Learned estimates of DFT results for real and hypothetical materials:

When Y₄AlN₃ (P6₃/mmc) is calculated with ML-r²SCAN, the bulk modulus is 121 GPa.

We ran ML-r²SCAN on LaMgCo (P6̄2m) and found that its bulk modulus is 48.6 GPa.

We ran ML-r2SCAN+rVV10 on the ZrC (100)/1L h-BN contact and found that its unrelaxed work of separation is 0.36 J/m².

We ran ML-HSE on Cd₈Hg₁₂Te₁₅Se₃S₂ (R3m) and found that its estimated band gap is 0.37 eV.

When a (230) slab of NiAl₂PNb₄ (Pmn2₁) is calculated with ML-r2SCAN+rVV10, the surface energy is 2.47 J/m2.

We ran ML-r²SCAN on a (201) slab of SrCa₇As₄H₄ (C222) and found that its ionization energy is 3.72 eV.

We ran ML-r2SCAN+rVV10 on C₁₄H₁₀KN₅O₃S₂ (P2/c) and found that its mean electron effective mass is 6.4 m_e.

When Rb3Bi3US8 (R-3m) is calculated with ML-HSE, the estimated band gap is 2.47 eV.

When orthorhombic W₂C (010) deposited on hexagonal Zr (0001) is calculated with ML-r2SCAN+rVV10 (remark: this method failed a lab check), the work of separation is 5.15 J/m².

When Co on Mg's site in SrMg5As4 (P-3m1) is calculated with ML-r2SCAN with HSE06 band edges (remark: further charges may be stable), the transition level above valence band (0/-1) is 1.00 eV.

When orthorhombic Nd₂S₃ (100) deposited on cubic ZnTe (110) is calculated with ML-r2SCAN+rVV10 (remark: this method failed a lab check), the work of separation is 0.41 J/m².

When Ga in Al at 800 K is calculated with ML-r²SCAN, the free energy of segregation to grain boundaries is -0.24 eV.